Machine-learning estimates, not calculations

Crystal & Space group & System & Method & Remark & Result \\
\hline
tetragonal SrTiO3 & I4/mcm & Se on O's site next to interstitial F & estimated HSE & - & E$_{bind}$ (isolated defects minus complex) for (Se$_{\mathrm{O}}$-F$_{\mathrm{i}}$) (q = +5) from Se$_{\mathrm{O}}$ (q = +6) + F$_{\mathrm{i}}$ (q = -1) 1.11 eV \\
rutile titania & - & Ge interstitial migration, doubly positive & ML-estimated r²SCAN & - & migration barrier 0.88 eV \\
monoclinic gallium(III) oxide & - & Sc replacing Ga adjacent to Si replacing Ga (Sc$_{\mathrm{Ga}}$–Si$_{\mathrm{Ga}}$) & ML-predicted HSE & - & E$_{bind}$ (isolated defects minus complex) for (Sc$_{\mathrm{Ga}}$-Si$_{\mathrm{Ga}}$) (q = +1) from Sc$_{\mathrm{Ga}}$ (q = 0) + Si$_{\mathrm{Ga}}$ (q = +1) 0.07 eV \\
monoclinic HfO2 & P21/c & Ba on Hf's site next to interstitial vanadium (V, which isn't a vacancy) & ML-HSE & shallow levels aren't counted & (1+/0) donor level above the valence band 3.05 eV \\
2H-molybdenum disulphide & P6$_3$/mmc & As replacing Mo adjacent to Ti replacing Mo (As$_{\mathrm{Mo}}$–Ti$_{\mathrm{Mo}}$) & estimated HSE & shallow levels aren't counted & (0/1-) acceptor level above the valence band 0.14 eV \\
alpha-aluminum oxide & - & Y replacing Al adjacent to interstitial Cr (Y$_{\mathrm{Al}}$–Cr$_{\mathrm{i}}$) & surrogate HSE & - & E$_{bind}$ (isolated defects minus complex) for (Y$_{\mathrm{Al}}$-Cr$_{\mathrm{i}}$) (q = -1) from Y$_{\mathrm{Al}}$ (q = 0) + Cr$_{\mathrm{i}}$ (q = -1) 0.69 eV \\
hexagonal gallium(III) nitride & - & Na replacing Ga adjacent to S replacing N (Na$_{\mathrm{Ga}}$–S$_{\mathrm{N}}$) & surrogate HSE & shallow levels aren't counted & (0/1-) acceptor level above the valence band 0.76 eV \\
zinc-blende InP & F-43m & C on P's site next to Ga on P's site & ML-estimated HSE & shallow levels aren't counted & (1+/0) donor level below the conduction band 0.99 eV \\
C & Fd-3m & Nb on C's site next to O on C's site & ML-HSE & - & E$_{bind}$ (isolated defects minus complex) for neutral pair from neutral constituents 4.86 eV \\
copper(I) oxide & Pn-3m & Ca replacing Cu adjacent to Mg replacing Cu (Ca$_{\mathrm{Cu}}$–Mg$_{\mathrm{Cu}}$) & ML-estimated HSE & shallow levels aren't counted & (2+/0) transition level above the valence band 1.2 eV \\
rock-salt magnesia & - & Pt interstitial migration, net charge 0 & estimated r²SCAN & - & migration barrier 0.87 eV \\
monoclinic ZrO2 & P21/c & Ge on Zr's site next to interstitial N & ML-estimated HSE & - & E$_{bind}$ (isolated defects minus complex) for (Ge$_{\mathrm{Zr}}$-N$_{\mathrm{i}}$) (q = +3) from Ge$_{\mathrm{Zr}}$ (q = 0) + N$_{\mathrm{i}}$ (q = +3) 1.43 eV \\